Estimates, from a fitted model

compound | ML-estimated ε_∞
Ga5MgO16V3: 3.8
CrCdCl5: 3.6
DyO24Y15: 3.6
In0.47Gd0.53VO4: 4.2
Sb3N5: 8
PbZr0.33Ti0.67O3: 5.8
Ga2Sn4O11: 3.8
Fe2HgSe4: 10
ClF5: 2.3
As3GeMgPr: 12
Pm2Te3: 13
BrCd: 4.7
CoCl: 4.5
LiNbO5Ti: 4.6
AlNaS2 (C2/c, No. 15): 3.8
BiS2ScTe: 12